Machine-learning estimates, not calculations

estimated DFT-HSE06 predicts that zinc substituting for gallium adjacent to cobalt at an interstitial site (Zn_Ga–Co_i) in gallium nitride has a binding energy (positive if they attract) (Zn_Ga(0) + Co_i(+2) → Zn_Ga–Co_i(+2)) of 1.6 eV.
estimated DFT-HSE06 gives zirconium substituting for tin adjacent to chlorine at an interstitial site (Zr_Sn–Cl_i) in α-tin monoxide a binding energy (positive if they attract) (Fermi level at the conduction band's bottom) of 0.34 eV.
surrogate DFT-HSE06 predicts that tin at a substitutional site adjacent to manganese at an interstitial site (Sn_Si–Mn_i) in silicon (remark: shallow levels aren't counted) has a transition level above valence band (+1/0) of 1.03 eV.
estimated DFT-HSE06 gives indium substituting for gallium adjacent to a gallium vacancy defect (InGa–VGa) in gallium phosphide a binding energy (positive if they attract) (In_Ga(0) + v_Ga(-2) → In_Ga–v_Ga(-2)) of 0.16 eV.
estimated DFT-HSE06 gives Ba on Zr's site next to Hf on Zr's site in monoclinic ZrO2 [P21/c] a binding energy (positive if they attract) (Ba_Zr(+1) + Hf_Zr(0) → Ba_Zr–Hf_Zr(+1)) of 0 eV.
ML-estimated DFT-HSE06 predicts that Re migration by the interstitial mechanism in SnO2 [P42/mnm] (rutile, charge +2) has a migration barrier of 1.53 eV.
estimated DFT-HSE06 predicts that Mg on Al's site next to Ta on Al's site in alpha-Al2O3 [R-3c] has a binding energy (positive if they attract) (Mg_Al(-1) + Ta_Al(0) → Mg_Al–Ta_Al(-1)) of 0.14 eV.
estimated DFT-r2SCAN predicts that cobalt interstitial migration in zinc-blende boron nitride (+2 charge state) has a migration barrier of 1.54 eV.
surrogate DFT-HSE06 predicts that cadmium interstitial migration in monoclinic hafnium oxide (+2 charge state) has a migration barrier of 2.51 eV.
estimated DFT-HSE06 gives phosphorus substituting for arsenic adjacent to carbon at an interstitial site (P_As–C_i) in zinc-blende boron arsenide a binding energy (positive if they attract) (P_As(0) + C_i(0) → P_As–C_i(0)) of 0.64 eV.
ML-predicted DFT-HSE06 gives germanium substituting for gallium adjacent to nitrogen at an interstitial site (Ge_Ga–N_i) in monoclinic gallium oxide (remark: shallow levels aren't counted) a transition level above valence band (+3/+2) of 0.91 eV.
surrogate DFT-HSE06 predicts that Li on In's site next to P on O's site in bixbyite In2O3 [Ia-3] (remark: shallow levels aren't counted) has a transition level above valence band (+3/+1) of 1.85 eV.
ML-predicted DFT-r2SCAN gives palladium interstitial migration in zinc-blende ZnS (neutral) a migration barrier of 0.54 eV.
ML-estimated DFT-HSE06 gives tungsten interstitial migration in bulk 2H-molybdenum disulfide (+2 charge state) a migration barrier of 1.33 eV.
ML-DFT-HSE06 predicts that rhenium substituting for tungsten adjacent to vanadium at an interstitial site in 2H-tungsten disulfide [No. 194] has a binding energy (positive if they attract) (Re_W(0) + vanadium_i(0) → Re_W–vanadium_i(0)) of 0.94 eV.
ML-predicted DFT-HSE06 gives lanthanum substituting for silicon adjacent to magnesium substituting for hafnium (LaSi–MgHf) in zircon-type hafnium silicate a binding energy (positive if they attract) (La_Si(0) + Mg_Hf(-1) → La_Si–Mg_Hf(-1)) of 1.71 eV.
estimated DFT-HSE06 gives iron substituting for germanium adjacent to zirconium substituting for germanium (FeGe–ZrGe) in rutile germanium dioxide (remark: shallow levels aren't counted) a transition level above valence band (+2/+1) of 0.13 eV.
surrogate DFT-HSE06 gives O on Se's site next to Ta on W's site in 2H-WSe2 [P63/mmc] a binding energy (positive if they attract) (Fermi level at mid-gap) of 0.27 eV.
ML-predicted DFT-HSE06 predicts that interstitial Cl next to interstitial Li in 3C-SiC [F-43m] (remark: shallow levels aren't counted) has a transition level above valence band (+2/0) of 1.55 eV.
ML-predicted DFT-HSE06 predicts that selenium substituting for oxygen adjacent to selenium substituting for oxygen (SeO–SeO) in α-quartz silica has a binding energy (positive if they attract) (Se_O(0) + Se_O(0) → Se_O–Se_O(0)) of 0.14 eV.
ML-estimated DFT-HSE06 predicts that migration of the S_F–v_F pair in orthorhombic yttrium fluoride (-2 charge state) has a migration barrier of 1.93 eV.
surrogate DFT-HSE06 predicts that boron substituting for indium adjacent to fluorine at an interstitial site (B_In–F_i) in IGZO [No. 10] (an ordered alloy) has a binding energy (positive if they attract) (B_In(0) + F_i(0) → B_In–F_i(0)) of 0.91 eV.
ML-DFT-HSE06 predicts that W on Ti's site next to a vacancy of Ti in anatase TiO2 [I41/amd] has a binding energy (positive if they attract) (between neutral defects) of 3.51 eV.
surrogate DFT-HSE06 predicts that boron substituting for aluminum adjacent to vanadium at an interstitial site in aluminum nitride (remark: shallow levels aren't counted) has a transition level above valence band (+1/0) of 4.32 eV.